| Compound | Method | Remark | Result |
|---|---|---|---|
| GaP1−xSbx (x = 0.4375)–GaAs1−xPx (x = 0.5625) heterointerface, pseudomorphic on Si(001) | ML-HSE06 with spin–orbit coupling | this method failed a lab check | VBM of GaP0.5625Sb0.4375 relative to GaAs0.4375P0.5625 0.7 eV |
| Si1−xSnx (x = 0.125)–Si1−xGex (x = 0.21875) heterointerface, pseudomorphic on Si0.25Ge0.75(001) | ML-HSE06 with spin–orbit coupling | this method failed a lab check | VBM of Si0.875Sn0.125 relative to Si0.78125Ge0.21875 0.0 eV |
| GaAs1−xSbx (x = 0.4375)–In0.0625Ga0.9375As0.4375Sb0.5625 heterointerface, pseudomorphic on InP(001) | ML-HSE06 with spin–orbit coupling | this method failed a lab check | VBM of GaAs0.5625Sb0.4375 relative to In0.0625Ga0.9375As0.4375Sb0.5625 -0.1 eV |
| InxAl1−xN (x = 0.0625)–AlxGa1−xN (x = 0.3125) heterointerface, pseudomorphic on Al0.1875Ga0.8125N(10−10) | ML-HSE06 with spin–orbit coupling | this method failed a lab check | VBM of In0.0625Al0.9375N relative to Al0.3125Ga0.6875N -0.4 eV |